Estimates for ideal, clean interfaces

Q: What does ML-r²SCAN+rVV10 give for the BaMoO3(100) [Pm-3m]/Zr3Te(100) [I-4] interface?
A: The work of separation is 3.09 J/m².

Q: What does ML-r²SCAN+rVV10 give for the YZn(110) [Pm-3m]/ZrTe2(0001) [P-3m1] interface?
A: The work of separation is 1.54 J/m².

Task: estimate the ML-r²SCAN+rVV10 result for the NbN(10-11) [P-6m2]/CoGa3(111) [P4_2/mnm] interface.
Answer: work of separation 3.07 J/m²

Task: estimate the ML-r²SCAN+rVV10 result for the Ni3B(001) [Pnma]/BeO(10-10) [P6_3mc] interface (remark: this method failed a lab check: work of separation).
Answer: work of separation 1.22 J/m²

Task: estimate the ML-r²SCAN+rVV10 result for the TbZn(100) [Pm-3m]/AlInN2(100) [Pmc2_1] [wurtzite (11-20)] interface (remark: this method failed a lab check: work of separation).
Answer: work of separation 3.08 J/m²

Q: What does ML-r²SCAN+rVV10 give for the HfW2(111) [Fd-3m]/Al2O3(0001) [R-3c] interface (remark: this method failed a lab check: work of separation)?
A: The work of separation is 2.57 J/m².

Task: estimate the ML-r²SCAN+rVV10 result for I4/mmm WSi2(110) on Fd-3m YRh2(111).
Answer: work of separation 3.62 J/m²

Task: estimate the ML-r²SCAN+rVV10 result for the La2BiO2(101) [I4/mmm]/LaS(100) [Fm-3m] interface.
Answer: work of separation 1.07 J/m²

Q: What does ML-r²SCAN+rVV10 give for a Ni(111) coating on rutile-structured GeO2(110) (remark: this method failed a lab check: a work of adhesion's change between two substrates)?
A: The work of separation is 1.49 J/m².

Task: estimate the ML-r²SCAN+rVV10 result for the Nb5Se4(110) [I4/m]/LiB3O5(100) [Pna2_1] interface (remark: this method failed a lab check: work of separation).
Answer: work of separation 0.84 J/m²

Task: estimate the ML-r²SCAN+rVV10 result for Cc Cu2SiSe3(010) on F-43m InSb(100).
Answer: work of separation 0.52 J/m²

Task: estimate the ML-r²SCAN+rVV10 result for the YCo5(0001) [P6/mmm]/Fe2O3(0001) [R-3c] interface (remark: this method failed a lab check: work of separation).
Answer: work of separation 2.49 J/m²

Q: What does ML-r²SCAN+rVV10 give for the ScSe(100) [Fm-3m]/GaN(11-20) [P6_3mc] interface (remark: this method failed a lab check: work of separation)?
A: The work of separation is 1.98 J/m².

Q: What does ML-r²SCAN+rVV10 give for the Ir2P(100) [Fm-3m]/V(100) [Im-3m] interface?
A: The work of separation is 6.64 J/m².

Task: estimate the ML-r²SCAN+rVV10 result for the MgO(100) [Fm-3m]/CsPbBr3(100) [Pm-3m] interface.
Answer: work of separation 0.4 J/m²

Task: estimate the ML-r²SCAN+rVV10 result for the LaCuO3(11-20) [R-3c]/Rh(110) [Fm-3m] interface.
Answer: work of separation 2.97 J/m²

Task: estimate the ML-r²SCAN+rVV10 result for the MnGa(001) [P4/mmm]/MgSiAs2(101) [I-42d] interface (remark: this method failed a lab check: work of separation).
Answer: work of separation 2.09 J/m²

Task: estimate the ML-r²SCAN+rVV10 result for the TaAs(103) [I4_1md]/TbZn(110) [Pm-3m] interface.
Answer: work of separation 2.47 J/m²

Q: What does ML-r²SCAN+rVV10 give for a Zn(0001) coating on polar orthorhombic hafnia-structured ZrO2(110) (remark: this method failed a lab check: a work of adhesion's change between two substrates)?
A: The work of separation is 0.96 J/m².

Q: What does ML-r²SCAN+rVV10 give for the NbN(100) [Fm-3m]/C(0001) [P6_3/mmc] interface?
A: The work of separation is 0.6 J/m².

Task: estimate the ML-r²SCAN+rVV10 result for the HfW2(111) [Fd-3m]/LuMg(110) [Pm-3m] interface.
Answer: work of separation 3.84 J/m²

Task: estimate the ML-r²SCAN+rVV10 result for a Cu(111) coating on ZnO(11−20) (remark: this method failed a lab check: a work of adhesion's change between two substrates).
Answer: work of separation 1.41 J/m²

Q: What does ML-r²SCAN+rVV10 give for the Nb3B4(001) [Immm]/HfGe2(021) [Cmcm] interface?
A: The work of separation is 3.52 J/m².

Task: estimate the ML-r²SCAN+rVV10 result for the CuAl2(211) [I4/mcm]/Cr2AlC(0001) [P6_3/mmc] interface.
Answer: work of separation 4.46 J/m²